| formula | space group | functional | result |
|---|---|---|---|
| AlB3Ga2Na6S12 | P42/m, No. 84 | ML-DFT-r2SCAN | electronic dielectric permittivity ε_el (r2SCAN meta-GGA) 3.89 |
| LiCaIO4 | Pnma | ML-DFT-HSE06 | ε_inf 3.20 |
| FeO4P-II | - | ML-HSE06, on the structure from r²SCAN+U | high-frequency dielectric constant (HSE06) 3.70 |
| Ba3Hf2O7 | I4/mmm, No. 139 | ML-r²SCANh | ε_inf 3.98 |
| BrO4Y3 | Cmcm, No. 63 | ML-DFT-HSE06 | ε_inf 3.50 |
| La2O3 | R-3c, No. 167 | ML-r²SCANh | ε_inf 3.96 |
| Al2GaN15Sr18 | P63/mcm, No. 193 | ML-DFT-r2SCAN | ε_inf 5.41 |
| F2MgO2Ti | Cmmm, No. 65 | ML-DFT-HSE06 | ε_inf 3.37 |
| In4Mg5S6Se4Te | P1, No. 1 | ML-DFT-r2SCAN | electronic dielectric permittivity ε_el (r2SCAN meta-GGA) 5.07 |
| FeMgO5P | Pnma, No. 62 | ML-r²SCAN+U and HSE06 | ε_inf 3.27 |
| Gd12MoO24W | C2/c, No. 15 | ML-PBEsol+U | ε_inf 4.84 |
| Al2Cu2Se3Te | C2, No. 5 | ML-DFT-HSE06 | ε_inf 6.68 |
| GaO3Rb3 | C2/m, No. 12 | ML-DFT-r2SCAN | ε_inf 2.89 |
| Li5CoO4 | P2/c | ML-DFT-HSE06 | ε_inf 3.57 |
| AuBa4BiGa6S6Se10 | Pm, No. 6 | ML-DFT-r2SCAN | electronic dielectric permittivity ε_el (r2SCAN meta-GGA) 6.60 |
| Mo3O4S2 | P3m1, No. 156 | ML-DFT-HSE06 | ε_inf 8.1 |